{"formula": "BaZnSnF6", "sg": "P3", "xc": "ML-DFT (r2SCAN)", "c-axis hole mass mh,c [mₑ]": 4.0}